Machine-learning estimates, not calculations

R-3m Sb(0001) on I4/mcm Cr5B3(112) by ML-estimated r2SCAN+rVV10 → ideal work of separation (W_sep) 2.22 J/m^2
Cmcm VB(111) on Pmmn TaNi3(100) by ML-estimated r2SCAN+rVV10 → ideal work of separation (W_sep) 4.7 J/m^2
Cu₂SnTe₃(010) with a LaRh(111) overlayer by ML-estimated r2SCAN+rVV10 → ideal work of separation (W_sep) 1.8 J/m^2
Sr₂PdO₃(001) with a CaZn₂P₂(0001) overlayer by ML-estimated r2SCAN+rVV10 → ideal work of separation (W_sep) 0.97 J/m^2
Mn₅Ge₃(101̄0) with an Y₂BiO₂(101) overlayer by ML-estimated r2SCAN+rVV10 → ideal work of separation (W_sep) 1.23 J/m^2
Ag₂F(101̄0) with a TiSb₂(101) overlayer by ML-estimated r2SCAN+rVV10 → ideal work of separation (W_sep) 1.69 J/m^2
Pm-3m ScAl3(110) on Pnma P2O5(100) by ML-estimated r2SCAN+rVV10 (remark: this method failed a lab check: work of separation) → ideal work of separation (W_sep) 0.6 J/m^2
P63/mmc Mg(0001) on Fm-3m Li3Sb(111) by ML-estimated r2SCAN+rVV10 (remark: this method failed a lab check: work of separation) → ideal work of separation (W_sep) 0.61 J/m^2
Ni₃N(112̄1) with an YB₄(110) overlayer by ML-estimated r2SCAN+rVV10 → ideal work of separation (W_sep) 3.78 J/m^2
CaSe(100) with a ScNi₂(111) overlayer by ML-estimated r2SCAN+rVV10 (remark: this method failed a lab check: work of separation) → ideal work of separation (W_sep) 1.23 J/m^2
La₂Hf₂O₇(110) with a SrHg(110) overlayer by ML-estimated r2SCAN+rVV10 (remark: this method failed a lab check: work of separation) → ideal work of separation (W_sep) 0.92 J/m^2
SiO₂(101) (I4̄2d) with a TiGe₂(001) overlayer by ML-estimated r2SCAN+rVV10 (remark: this method failed a lab check: work of separation) → ideal work of separation (W_sep) 2.06 J/m^2